Properties predicted by machine learning for real and hypothetical materials:

amorphous Al$_{0.65}$Ta$_{0.19}$Si$_{0.16}$O$_{1.77}$ by ML-r2SCAN+rVV10 (remark: a learned potential made the glass) -> E 122 GPa
amorphous Zn75Ga16W9 oxide by ML-r2SCAN+rVV10 (remark: a learned potential made the glass) -> E 86 GPa
amorphous ZrKAlO$_{x}$N$_{y}$ (Zr:K:Al = 83:12:5, O:N = 41:59) by ML-r2SCAN+rVV10 (remark: a learned potential made the glass) -> E 126 GPa
amorphous Fe$_{0.87}$Co$_{0.03}$B$_{0.1}$ by ML-r2SCAN (remark: a learned potential made the glass; the modulus is about 15% above a fully relaxed glass's) -> E 155 GPa
amorphous Si$_{0.47}$Al$_{0.3}$Ti$_{0.23}$O$_{1.85}$ by ML-r2SCAN+rVV10 (remark: a learned potential made the glass) -> E 83 GPa
amorphous Fe54B38C8 by ML-r2SCAN (remark: a learned potential made the glass; the modulus is about 15% above a fully relaxed glass's) -> E 232 GPa
amorphous La$_{0.86}$Si$_{0.14}$O$_{1.57}$ by ML-r2SCAN+rVV10 (remark: a learned potential made the glass) -> E 78 GPa
amorphous Ni49Bi34Si17 oxide by ML-r2SCAN+rVV10 (remark: a learned potential made the glass) -> E 66 GPa
amorphous Fe$_{0.79}$Co$_{0.05}$B$_{0.16}$ by ML-r2SCAN (remark: a learned potential made the glass; the modulus is about 15% above a fully relaxed glass's) -> E 167 GPa
amorphous B$_{0.57}$Al$_{0.25}$La$_{0.18}$O$_{1.5}$ by ML-r2SCAN+rVV10 (remark: a learned potential made the glass) -> E 68 GPa
amorphous Hf$_{0.72}$Zr$_{0.21}$K$_{0.04}$Si$_{0.03}$O$_{1.94}$ by ML-r2SCAN+rVV10 (remark: a learned potential made the glass) -> E 139 GPa
amorphous In$_{0.13}$Hf$_{0.12}$Te$_{0.68}$Se$_{0.07}$ by ML-r2SCAN+rVV10 (remark: a learned potential made the glass) -> E 24.6 GPa
amorphous As28B15S40Te17 by ML-r2SCAN+rVV10 (remark: a learned potential made the glass) -> E 18.4 GPa
amorphous Sn$_{0.13}$Sb$_{0.06}$Te$_{0.26}$Se$_{0.55}$ by ML-r2SCAN+rVV10 (remark: a learned potential made the glass) -> E 18.6 GPa
amorphous Zr$_{0.52}$Al$_{0.29}$Hf$_{0.19}$O$_{1.855}$ by ML-r2SCAN+rVV10 (remark: a learned potential made the glass) -> E 145 GPa
amorphous Lu$_{0.68}$Zr$_{0.32}$O$_{1.66}$ by ML-r2SCAN+rVV10 (remark: a learned potential made the glass) -> E 127 GPa
amorphous Ti$_{0.52}$Al$_{0.32}$Zr$_{0.16}$ by ML-r2SCAN (remark: a learned potential made the glass; the modulus is about 15% above a fully relaxed glass's) -> E 109 GPa
amorphous Al54Ir31Zr15 oxide by ML-r2SCAN+rVV10 (remark: a learned potential made the glass) -> E 129 GPa
amorphous Ge$_{0.57}$Sb$_{0.22}$Te$_{0.21}$ by ML-r2SCAN+rVV10 (remark: a learned potential made the glass) -> E 44.8 GPa
amorphous In$_{0.69}$Sn$_{0.22}$Si$_{0.09}$O$_{1.655}$ by ML-r2SCAN+rVV10 (remark: a learned potential made the glass) -> E 108 GPa
amorphous La$_{0.4}$Zr$_{0.29}$Y$_{0.22}$Ti$_{0.09}$O$_{1.69}$ by ML-r2SCAN+rVV10 (remark: a learned potential made the glass) -> E 103 GPa
amorphous Ge$_{0.17}$Te$_{0.46}$Se$_{0.37}$ by ML-r2SCAN+rVV10 (remark: a learned potential made the glass) -> E 16.7 GPa
amorphous Fe$_{0.59}$Zr$_{0.25}$Ni$_{0.09}$W$_{0.07}$ by ML-r2SCAN (remark: a learned potential made the glass; the modulus is about 15% above a fully relaxed glass's) -> E 115 GPa
amorphous Lu$_{0.74}$Si$_{0.26}$O$_{1.63}$ by ML-r2SCAN+rVV10 (remark: a learned potential made the glass) -> E 108 GPa